These calculated values have been blurred a little, so none is exact.

Using approximate DFT (r2SCAN), we find that the vacancy formation energy E_f for the Zn–vacancy pair moving on the Ag sublattice in Ag is about 0.83 eV.
Here the energy of the highest saddle point for an impurity jump for Al migration by the vacancy mechanism in TiO2 (P42/mnm, rutile, on Ti's site, paired with a vacancy of Ti, charge -5) (remark: The guest and the vacancy have formal charges of one sign, so they may repel, and be kept together only by the definition) is given by approximate DFT (r2SCAN) as 1.47 eV.
Approximate r2SCAN+rVV10 with HSE06 band edges valence band offset (WTe2 relative to Mo0.75W0.25S2) for monolayer Mo0.75W0.25S2 stacked on monolayer WTe2 (remark: this method failed a lab check: barrier for holes): 1.2 eV.
For the upper-bound migration barrier for 3D percolation for Si interstitial migration in AlN (q = 0), the approximate DFT (r2SCAN) value is 1.4 eV.
Within approximate hybrid DFT (HSE06), the energy on the substitutional site in the interior of Si relative to the main interface site for C_Ge or C_Si at the Ge/Si(110) interface (1.59×10¹⁴/cm²) comes to 0.05 eV.
For reference, the approximate r2SCAN with HSE06 band edges hole Schottky barrier for a TiRe contact to AlN(0001) (remark: this method failed its lab check) is 3.09 eV.
Using approximate DFT (r2SCAN), we find that the upper-bound migration barrier for 3D percolation for Na interstitial migration in 4H-SiC (q = +1) is 3.5 eV.
In the case of the S-segregated Σ13(134) copper grain boundary (interstitial position 1), the segregation energy normalized by the number of defects from approximate LDA (VASP, on a learned potential's structure, mesh ang: 32) is about -0.3 eV.
Approximate PBE0 predicts the (0/-) acceptor level above the valence band for a pair made of As at the Si position and a vacant Si site in α-quartz SiO2 (P3221) (remark: As_Si–v_Si(-1) has rearranged away from the named sites; the host may rearrange around As_Si–v_Si(-1)) to be 3.82 eV.
In the case of substitutional Sn on Ge or Si sites at the Si0.75Ge0.25/Si(001) interface (1.69×10¹⁴/cm²) (remark: the alloy is an ordered stand-in), the transfer energy from bulk Si to bulk Si0.75Ge0.25 from approximate DFT (r2SCAN) is about -0.1 eV.
For the Be–vacancy pair moving on the Y sublattice in bixbyite Y2O3 (q = -4) (remark: The guest and the vacancy have formal charges of one sign, so they may repel, and be kept together only by the definition), approximate hybrid DFT (HSE06) gives the 3D migration barrier as 2.38 eV.
For the Cl–vacancy pair moving on the Se sublattice in bulk 2H-WSe2 (q = +1), the energy of the highest saddle point for an impurity jump expected from approximate DFT (r2SCAN) is 2.73 eV.
